ML-r2SCAN meta-GGA gives the Sc-Ni-Al-Mg compound Sc₂NiAl₄Mg₂ (I4/mmm) a compression modulus of 77 GPa.

an ML model of a learned potential gives non-crystalline Si₀.₇₆La₀.₂₄O₀.₉₈N₀.₆ a density of 3.7 g/cm³.

ML-r2SCAN meta-GGA predicts that the sodium magnesium lead chloride NaMg₃PbCl₉ (R3̄) has an E_f of -2.0 eV/atom.

ML-r2SCAN meta-GGA predicts that the (101) surface of FePt (P4/mmm) has a work function Φ of 4.9 eV.

ML-r2SCAN meta-GGA predicts that an Ir₃Ti/HfO₂ stack (remark: a learned potential made the glass) has an unrelaxed work of separation of 2.6 J/m^2.

ML-r2SCAN meta-GGA gives SiO₂/HfO₂ (amorphous, oxide dipole layer with Th/V = 75/25) (remark: a learned potential made the glass; this method failed a lab check; the HfO2 is largely crystalline) a V_th shift of -0.32 V.

ML-r2SCAN+U and HSE06 gives NiWO4 (Imma) a static dielectric constant of 9.

ML-r2SCAN+rVV10 predicts that non-crystalline Al₂O₃–HfO₂–K₂O (32.4 mol% Al₂O₃, 62.1 mol% HfO₂, 5.5 mol% K₂O) (remark: a learned potential made the glass) has an E_form of -3.4 eV/atom.

ML-r2SCAN meta-GGA predicts that the gallium aluminum oxide Ga₂AlO₄ (Imma) has an E_f of -2.3 eV/atom.

ML-r2SCAN+rVV10 gives the Ru (0001)–monolayer WS₂ interface an unrelaxed work of separation W_sep of 1.5 J/m^2.

an ML model of a dielectric-dependent hybrid+SOC predicts that β-Al0.75Ga1.25O3/β-Al1.25Ga0.75O3 on β-In0.25Ga1.75O3(001) (remark: this method failed a lab check) has a valence band offset E_v(β-Al₀.₇₅Ga₁.₂₅O₃) − E_v(β-Al₁.₂₅Ga₀.₇₅O₃) of 0.2 eV.

ML-r2SCAN with HSE06's shift gives non-crystalline SiO₂–ZrO₂–Nb₂O₅ (49.2 mol% SiO₂, 43.9 mol% ZrO₂, 7 mol% Nb₂O₅) (remark: a learned potential made the glass; this method failed a lab check) an estimated optical band gap E_g from the Tauc plot of 4.8 eV.

ML-r2SCAN meta-GGA gives IrV on amorphous ZrO2 (remark: a learned potential made the glass; this method failed a lab check) an effective work function of 4.3 eV.

ML-r2SCAN with HSE06's shift gives non-crystalline Ta₂O₅–HfO₂–Al₂O₃ (60.3 mol% Ta₂O₅, 34.7 mol% HfO₂, 5 mol% Al₂O₃) (remark: a learned potential made the glass; this method failed a lab check) an estimated optical band gap E_g from the Tauc plot of 4.7 eV.

ML-HSE06+SOC predicts that the In₀.₇₅Al₀.₂₅As₀.₉₃₇₅Sb₀.₀₆₂₅–GaAs₀.₂₅Sb₀.₇₅ heterointerface grown on InP(001) (remark: this method failed a lab check) has a valence band offset E_v(In₀.₇₅Al₀.₂₅As₀.₉₃₇₅Sb₀.₀₆₂₅) − E_v(GaAs₀.₂₅Sb₀.₇₅) of -0.6 eV.

ML-r2SCAN+rVV10 predicts that the PrB₆ (111)/Sb₂Se₃ (100) interface (remark: this method failed a lab check) has an ideal work of separation of 0.4 J/m^2.